Machine-learning estimates for known or invented materials (not calculations)

- ThV₂Al₂₀ in No. 6: ML-r2SCAN plasma frequency 2.90 eV
- Ti(101̄1)/single-layer MoSSe (S side down) junction: ML-r2SCAN+rVV10 unrelaxed work of adhesion 4.20 J m⁻²
- K₂TeSe₃ in No. 9, (110) facet, from the bulk band edges: ML-r2SCAN ionization potential (IP) 4.99 eV
- Y₂CrO₆ in No. 7, (001) facet: ML-r2SCAN+U E_surf 0.78 J m⁻²
- PtGa2GeS4 in P1, (10-1) surface, from the bulk band edges: ML-r2SCAN ionization potential (IP) 5.68 eV
- interface of InAsP (P fraction 0.3125) with InGaAs (In fraction 0.8125), pseudomorphic on InP(001): ML-HSE06 + spin-orbit coupling (remark: this method failed a lab check) Ec(second layer) - Ec(first layer) -0.11 eV
- tungsten containing dissolved barium at 750 kelvin: ML-r2SCAN free energy change per solute atom on segregation from the bulk to grain boundaries -3.07 eV
- CdPtF₆ in No. 148: ML-r2SCAN r2SCAN-calculated ε_inf 2.81
- melt-quenched amorphous Si₁₅.₁Mg₁₄.₃Y₇.₂Al₃.₂O₆₀.₂: ML-r2SCAN (remark: a learned potential made the glass) formation energy E_f -3.12 eV/atom
- LaCo₂AsN in No. 63, neutral vacant nitrogen site, N-rich: ML-r2SCAN defect formation enthalpy ΔHf 1.95 eV
- LiRhS₂ in No. 156, (101̄5) facet: ML-r2SCAN r²SCAN adsorption energy of F -0.43 eV
- ZnLaMgSbO₆ in No. 4: ML-r2SCANh ΔHf -2.49 eV/atom
- interface of BaGeO₃ with K₀.₅Na₀.₅Nb₀.₅Sb₀.₅O₃, pseudomorphic on PrScO₃(001): an ML model of a dielectric-dependent hybrid + spin-orbit coupling (remark: this method failed a lab check) Ec(second layer) - Ec(first layer) 2.14 eV
- orthorhombic BaGeO₃(001) grown on cubic ScNiBi(110): ML-r2SCAN+rVV10 with HSE06 band edges Ev(film) - Ev(substrate) -4.87 eV
- YAl₂Ge₃ in No. 191, (202̄1) facet: ML-r2SCAN work function φ 4.12 eV
- monolayer BiOBr on Cd(10-10): ML-r2SCAN+rVV10 unrelaxed work of adhesion 0.28 J m⁻²